Values estimated by a neural network (not calculations):

silver(001) in contact with lithium gallate (100) (β-NaFeO2 structure) / ML-r2SCAN+rVV10 (remark: this method failed a lab check) / ideal work of separation (W_sep) 1.29 J m⁻²
Te in Al at 750 K / ML-r²SCAN / GB segregation free energy -1.07 eV
indium arsenide/silicon on a (110) AlAs substrate / ML-HSE06 with spin–orbit coupling (remark: this method failed a lab check) / E_v(InAs) - E_v(Si) 0.52 eV
chromium(110) in contact with lithium fluoride (110) (rock salt structure) / ML-r2SCAN+rVV10 (remark: this method failed a lab check) / ideal work of separation (W_sep) 0.75 J m⁻²
orthorhombic Th₂LuYLi₂O₈ (space group Cmcm) / ML-r²SCAN / ε(0) 21.5
trigonal Sn₂YNaO₆ (space group P3̄m1) / ML-r²SCAN / ΔH_f -2.31 eV/atom
Zn2Re3Cu4 (space group P21/c), (100) surface / ML-RPBE / carbon adsorption energy calculated with the RPBE functional 3.39 eV
trigonal Zn₂CaAs₂ (space group P3̄m1), lithium atom occupying a zinc lattice site (LiZn) / ML-HSE06 (remark: further charges may be stable) / ε(0/-1) − E_v 0.02 eV
monoclinic MnCd₂Te₃ (space group Cc) / ML-r2SCAN+rVV10 (remark: without LO-TO splitting) / highest-frequency Γ mode without LO–TO splitting 183 1/cm
orthorhombic IrSc₂ (space group Pnma), pair of Sc_Ir and Ir_Sc antisite defects, charge: 0 / ML-r²SCAN / formation energy of a close antisite pair 2.93 eV
rhombohedral KN₃ (space group R3̄m), (101̄7) surface plane, from the bulk band edges / ML-HSE06 / ionization potential (IP) 5.74 eV
Ba2SrSn2O7 (space group C2/c), Er on Sr's site / ML-DD-RSH-CAM (remark: further charges may be stable; 4f levels left out) / ε(0/-1) − E_v 5.31 eV
rhombohedral Ti₃ZrAlMg₃N₈ (space group R3̄m), (011̄1) surface plane / ML-GGA-PBEsol / γ_surf 1.51 J m⁻²
orthorhombic TiBaS₃ (space group Pnma) / ML-r2SCAN and r2SCAN+rVV10 / ε(0) 99
AlInP₂(100) [zincblende (110)] with a Li₂CeN₂(0001) overlayer / ML-r2SCAN+rVV10 (remark: this method failed a lab check) / separation work 0.91 J m⁻²
orthorhombic Pt₂Mn (space group Pnma), neutral platinum monovacancy (VPt), Pt-rich chemical potentials / ML-r²SCAN / formation energy 1.52 eV
triclinic AlOsSrO₅ (space group P1̄) / ML-HSE06 / optical dielectric constant 4.90
trigonal NiAlMg₁₆ (space group P3̄m1) / ML-r²SCAN / shear modulus 23.7 GPa
hexagonal Y₄Rh₆Co (space group P6/mmm) / ML-r2SCAN, quasi-harmonic to first order / r2SCAN-calculated average linear thermal expansivity at T = 300 K 9.9 10⁻⁶/K
monoclinic SrBa₅O₆ (space group C2/m), lanthanum atom occupying a strontium lattice site (LaSr) / ML-HSE06 (remark: further charges may be stable) / ε(+1/0) − E_v 3.50 eV
zirconium(0001) in contact with lanthanum indate (100) (orthorhombic perovskite structure) / ML-r2SCAN+rVV10 with HSE06 band edges / barrier height Φ_Bn 0.60 eV
monoclinic SrTeF₆ (space group C2) / ML-r²SCAN / estimated bandgap 5.20 eV
orthorhombic CuIn₃S₃ (space group Pnnm) / ML-HSE06 / estimated bandgap 1.15 eV
monoclinic AlZnGeN₃ (space group Cc), native germanium interstitial (Geᵢ) / ML-r2SCAN with HSE06 band edges (remark: further charges may be stable) / ε(+1/0) − E_v 3.05 eV